Machine-learning estimates, not calculations

We ran ML-estimated HSE06 on the Al_Si substitutional defect adjacent to an interstitial Mn atom in silicon and found that its binding energy (attraction positive) for Al_Si(-1) + Mn_i(+1) → Al_Si–Mn_i(0) is 0.73 eV.